Estimated by a model fitted to DFT

At the ML-HSE06 level, a nearest-neighbor pair of a hafnium vacancy and a Te_O substitution in monoclinic HfO2 (remark: shallow levels aren't counted) shows a 0/-2 ionization level above the VBM of 2.63 eV.

At the ML-predicted HSE06 level, the first-neighbour pair formed by one Sr atom in place of a host Al atom and Ti on the Al sublattice in alpha-Al2O3 (remark: shallow levels aren't counted) shows a +2/+1 charge-state transition energy above the VBM of 0.48 eV.

At the ML-estimated HSE06 level, one K atom in an interstitial position next to Mg substituting for Si in 4H-SiC (remark: shallow levels aren't counted) shows a ε(0/-1) − E_V of 0.75 eV.

According to ML-HSE06, Be on Si's site next to interstitial Cu in α-quartz SiO2 (remark: shallow levels aren't counted) has a +1/0 level, VBM-referenced of 2.24 eV.